{"formula": "BaLa2Ce9Si36Os12", "sg": "Imm2", "xc": "ML-r²SCAN", "bulk elastic modulus [GPa]": 131}
{"formula": "Fe₃Al₂Si₃(001)/SiO₂(110) [I-42d] heterostructure", "xc": "ML-r2SCAN+rVV10 with HSE06 band edges", "valence band offset ΔEv (positive if lower in the substrate) [eV]": 4.58}
{"formula": "TaMo₅N₉", "sg": "Cm, monoclinic", "case": "(205) surface", "xc": "ML-r²SCAN", "surface energy [J/m²]": 2.14}
{"formula": "In₀.₁₈₇₅Al₀.₈₁₂₅As₀.₁₂₅Sb₀.₈₇₅/In₀.₆₈₇₅Ga₀.₃₁₂₅As heterojunction on a (001) InP substrate", "xc": "ML-HSE06 + spin-orbit coupling", "remark": "this method failed a lab check", "conduction band offset ΔEc (positive if lower in the first layer) [eV]": -0.98}